Surrogate-model predictions

a film of NbGe2(10-10) [P6222] on K2PtS2(001) [Immm] was studied in estimated r2SCAN+rVV10 (remark: this method failed a lab check: work of separation), where its work of separation equals 1.03 J/m².
Within estimated r2SCAN+rVV10, a film of Fe(110) [Im-3m] on CaCd2As2(10-11) [P-3m1] (remark: this method failed a lab check: work of separation) is found to have a work of separation of 1.88 J/m².
a film of Li3Sb(100) [Fm-3m] on MgO(100) [Fm-3m] was studied in estimated r2SCAN+rVV10, where its work of separation equals 0.74 J/m².
a film of Sc2C(01-11) [P-3m1] on Ru7B3(0001) [P63mc] was studied in estimated r2SCAN+rVV10, where its work of separation equals 4.24 J/m².